technetium dioxide (space group P2_1/c, #14) by ML-PBEsol+U -> electronic permittivity 13.4
BaMgTl6ZnF14 (space group I-42d, #122), V_Zn[0] defect, zinc chemical potential at its upper limit by ML-DFT-r2SCAN -> formation energy 6.28 eV
PtCO3 (space group R-3, #148) by ML-PBEsol+U (remark: without LO-TO splitting) -> highest zone-center phonon frequency 1497 cm⁻¹
HfNbO4 (space group C2/c) by ML-r2SCAN+rVV10 -> bulk modulus 217 GPa
MnAs2S4 (space group R-3m, #166) by ML-r2SCAN+rVV10 -> estimated band gap 0.73 eV
Cs2Ni3F8 (space group C2/m) by ML-r2SCAN+U -> mean electron effective mass 15.0 electron masses
GdBiCr2O6 (space group C2, #5), V_O[0] defect, oxygen chemical potential at its upper limit by ML-DFT-r2SCAN -> formation energy 4.81 eV
Ca2NpN3 (space group Cmme, #67) by ML-DFT-r2SCAN -> hole mass 1.95 m_e